A fitted model's guesses (not simulated directly)

- junction between GaSb and MgSe$_{1-x}$Te$_x$ (x = 0.125), coherently strained to (001)-oriented GaSb: ML-HSE06 + SOC (remark: this method failed a lab check) conduction band lineup (MgSe$_{0.875}$Te$_{0.125}$ measured from GaSb) 0.33 eV